Estimates from a network trained on simulations for materials that may not exist.

| Compound | Theory | Remark | Valence band lineup (first layer measured from the second layer) [eV] |
|---|---|---|---|
| BaTiO3/NaTaO3 heterostructure on LaInO3(001) | an ML model of a dielectric-dependent hybrid with spin–orbit coupling | this method failed a lab check | 0.30 |
| β-AlGaO3/β-Al0.75Ga1.25O3 heterostructure on β-In0.25Ga1.75O3(−201) | an ML model of a dielectric-dependent hybrid with spin–orbit coupling | this method failed a lab check | -0.07 |
| β-Ga2O3/β-Al1.5In0.5O3 heterostructure on β-AlGaO3(010) | an ML model of a dielectric-dependent hybrid with spin–orbit coupling | this method failed a lab check | 0.21 |
| KNbO3/Sr0.5Pb0.5ZrO3 heterostructure on SrHf0.25Ti0.75O3(001) | an ML model of a dielectric-dependent hybrid with spin–orbit coupling | this method failed a lab check | -0.99 |